Surrogate-model predictions for known or invented materials

We ran ML-r2SCAN+rVV10 on the iron (110)/Nb-ended Nb2AlC (0001) interface (remark: this method failed a lab check) and found that its work of separation W_sep is 5.1 J/m².